Surrogate-model predictions

## Pm-3m ScRh3(100) on P4/mmm FePt(100)
ML-estimated r²SCAN+rVV10 results
work of separation: 5 J/m²

## Fm$\bar{3}$m Pd (111)/I$\bar{4}$3d Y$_{2}$C$_{3}$ (110) interface
ML-estimated r²SCAN+rVV10 results
work of separation: 3.4 J/m²